Estimates for ideal, clean interfaces

Compound & Method & Remark & Ideal work of separation [J/m²] \\
\hline
Ti(0001)/Gd$_{2}$BiO$_{2}$(103) junction & surrogate r2SCAN+rVV10 & - & 3.1 \\
Cu(100)/NiAl(110) junction & surrogate r2SCAN+rVV10 & - & 3.2 \\
Au(100)/LaCuOSe(102) junction & surrogate r2SCAN+rVV10 & this method failed a lab check: work of separation & 1.1 \\
Ta$_{2}$C(0001)/TiRe(110) junction & surrogate r2SCAN+rVV10 & - & 6 \\
Au(111)/Sc$_{2}$O$_{2}$S(0001) junction & surrogate r2SCAN+rVV10 & this method failed a lab check: work of separation & 0.7 \\
HfMo$_{2}$(110)/ThNi$_{2}$(10-10) junction & surrogate r2SCAN+rVV10 & - & 4.9 \\
hexagonal CdS(10-10)/KCuO$_{2}$(010) junction & surrogate r2SCAN+rVV10 & - & 0.2 \\
Fm-3m ScB12(100) on Pm-3m TiTc(111) & surrogate r2SCAN+rVV10 & - & 4.4 \\
NbB(010)/Ti$_{6}$O(10-10) junction & surrogate r2SCAN+rVV10 & - & 4.4 \\
I-43d Y2C3(100) on Pm-3m ZrRh3(100) & surrogate r2SCAN+rVV10 & - & 3.4 \\
fcc Co(111)/CrB(111) junction & surrogate r2SCAN+rVV10 & - & 4.5 \\
NbRh$_{3}$(100)/Cu$_{2}$ZnSnS$_{4}$(100) junction & surrogate r2SCAN+rVV10 & this method failed a lab check: work of separation & 2.9 \\
P63/mmc TiSe(10-10) on P4/mmm TaRu(110) & surrogate r2SCAN+rVV10 & - & 2.6 \\
I41md NbP(101) on R-3m RbDyO2(0001) & surrogate r2SCAN+rVV10 & this method failed a lab check: work of separation & 0.6 \\
IrO$_{2}$(110)/Al(111) junction & surrogate r2SCAN+rVV10 & - & 3.6 \\
SrPd$_{5}$(0001)/MgH$_{2}$(101) junction & surrogate r2SCAN+rVV10 & this method failed a lab check: work of separation & 2.8 \\
Os(0001)/Nb$_{3}$Sn(100) junction & surrogate r2SCAN+rVV10 & - & 4.7 \\
Ti$_{3}$AlC$_{2}$(0001)/Nb$_{2}$GaC(0001) junction & surrogate r2SCAN+rVV10 & - & 5 \\
P42/mnm RuO2(100) on P21/m PbTi3O7(100) & surrogate r2SCAN+rVV10 & this method failed a lab check: work of separation & 0.5 \\
Ga(010) deposited on LaAlO$_{3}$(11−20) (rhombohedral perovskite type) & surrogate r2SCAN+rVV10 & this method failed a lab check: a work of adhesion's change between two substrates & 1 \\
K(110) deposited on ReB$_{2}$(11−20) (rhenium diboride type) & surrogate r2SCAN+rVV10 & this method has passed no lab check, and failed one on pairs that react & 1.4 \\
Pm-3m FeNi3(100) on P63/mmc Ho(0001) & surrogate r2SCAN+rVV10 & - & 4 \\
SrSn(111)/CoPt(001) junction & surrogate r2SCAN+rVV10 & - & 2.8 \\
Mo(111)/VNi$_{3}$(101) junction & surrogate r2SCAN+rVV10 & - & 5.7 \\
Y$_{2}$BiO$_{2}$(001)/MgO(100) junction & surrogate r2SCAN+rVV10 & this method failed a lab check: work of separation & 0.5 \\
LaB$_{6}$(111)/ZnGa$_{2}$O$_{4}$(111) junction & surrogate r2SCAN+rVV10 & this method failed a lab check: work of separation & 1.9 \\
TiSi$_{2}$(010) [Fddd]/TiSe(10-10) junction & surrogate r2SCAN+rVV10 & - & 1.8 \\
Ni$_{3}$P(100)/TaN(10-10) [P-6m2] junction & surrogate r2SCAN+rVV10 & - & 2.1 \\
Cmcm TaB(010) on P-1 HfZrO4(001) [baddeleyite (001)] & surrogate r2SCAN+rVV10 & this method failed a lab check: work of separation & 2.9 \\
Ir(001) deposited on MoB(110) (α-MoB type) & surrogate r2SCAN+rVV10 & this method has passed no lab check, and failed one on pairs that react & 5.2 \\
I4/mmm La2BiO2(101) on P4/mmm Sr2Nb5O9(001) & surrogate r2SCAN+rVV10 & - & 1 \\
SrAs(10-10)/InAs(110) junction & surrogate r2SCAN+rVV10 & - & 1 \\